Machine-learning estimates (not calculations):

ML-r2SCAN+D3 predicts that a-Ge0.2As0.12Se0.14S0.54 (remark: a learned potential made the glass) has a predicted band gap Eg excluding band-tail states of 2.22 eV. ML-DFT-r2SCAN gives amorphous gallium scandium oxynitride (Sc/(Ga+Sc) = 0.26, N/(N+O) = 0.33) (remark: a learned potential made the glass) a predicted gap with tail states of 2.58 eV. ML-r2SCAN+D3 predicts that a-Ge0.2Sb0.37Te0.43 (remark: a learned potential made the glass) has a predicted band gap Eg excluding band-tail states of 0.92 eV. ML-DFT-HSE06 gives a-Al0.59La0.18Sc0.14Si0.09O1.545 (remark: a learned potential made the glass) a predicted gap with tail states of 5.42 eV. ML-DFT-HSE06 gives a-Al0.65Si0.21Y0.14O1.605 (remark: a learned potential made the glass) a predicted gap with tail states of 5.47 eV. ML-DFT-HSE06 gives amorphous silicon yttrium scandium oxynitride (Y/(Si+Y+Sc) = 0.39, Sc/(Si+Y+Sc) = 0.04, N/(N+O) = 0.26) (remark: a learned potential made the glass) a predicted gap with tail states of 4.55 eV. ML-r2SCAN+D3 gives melt-quenched amorphous Te-Sb-Si-S (33 at.% Sb, 15 at.% Si and 11 at.% S, balance Te) (remark: a learned potential made the glass) a predicted band gap Eg excluding band-tail states of 1.22 eV. ML-DFT-r2SCAN predicts that amorphous Si72La11Sc10Ti7 oxynitride with 37% N (remark: a learned potential made the glass) has a predicted gap with tail states of 2.38 eV. ML-DFT-r2SCAN predicts that a-Si0.56Sc0.34Ta0.1O1.88 (remark: a learned potential made the glass) has a predicted gap with tail states of 4.16 eV. ML-r2SCAN+D3 gives amorphous Ge27Sb23Si34S16 (remark: a learned potential made the glass) a predicted band gap Eg excluding band-tail states of 1.28 eV. ML-DFT-HSE06 predicts that amorphous Ta46Si37Ti17 oxynitride with 33% N (remark: a learned potential made the glass) has a predicted gap with tail states of 3.11 eV. ML-DFT-r2SCAN predicts that a-Al0.49La0.26Si0.25O1.625 (remark: a learned potential made the glass) has a predicted gap with tail states of 4.30 eV. ML-DFT-HSE06 gives a-Ge0.3Si0.1Sb0.04Se0.09S0.47 (remark: a learned potential made the glass) a predicted band gap Eg excluding band-tail states of 2.40 eV. ML-r2SCAN+D3 predicts that a-Ge0.07As0.11Sb0.17Te0.36Se0.29 (remark: a learned potential made the glass) has a predicted band gap Eg excluding band-tail states of 1.22 eV. ML-DFT-HSE06 gives amorphous Sb93Ti7 oxynitride with 14% N (remark: a learned potential made the glass) a predicted gap with tail states of 2.93 eV. ML-DFT-r2SCAN gives amorphous Si53Mg26Al21 oxide (remark: a learned potential made the glass) a predicted gap with tail states of 4.37 eV. ML-DFT-r2SCAN predicts that a-Sr0.5Ge0.37Ta0.13O1.565 (remark: a learned potential made the glass) has a predicted gap with tail states of 3.85 eV. ML-r2SCAN+D3 gives a-Ga0.23Ge0.05S0.72 (remark: a learned potential made the glass) a predicted band gap Eg excluding band-tail states of 1.82 eV. ML-DFT-HSE06 gives a-Al0.45Si0.4Ta0.15O1.85 (remark: a learned potential made the glass) a predicted gap with tail states of 5.11 eV. ML-DFT-r2SCAN gives amorphous germanium titanium oxynitride (Ti/(Ge+Ti) = 0.36, N/(N+O) = 0.4) (remark: a learned potential made the glass) a predicted gap with tail states of 2.16 eV. ML-DFT-r2SCAN gives amorphous Sb95Ti5 oxide (remark: a learned potential made the glass) a predicted gap with tail states of 2.37 eV. ML-r2SCAN+D3 gives a-Si0.05As0.23Se0.17S0.55 (remark: a learned potential made the glass) a predicted band gap Eg excluding band-tail states of 2.06 eV. ML-DFT-r2SCAN predicts that amorphous Si69Mg31 oxide (remark: a learned potential made the glass) has a predicted gap with tail states of 4.39 eV. ML-DFT-r2SCAN predicts that amorphous strontium silicon magnesium oxynitride (Si/(Sr+Si+Mg) = 0.41, Mg/(Sr+Si+Mg) = 0.1, N/(N+O) = 0.2) (remark: a learned potential made the glass) has a predicted gap with tail states of 2.96 eV.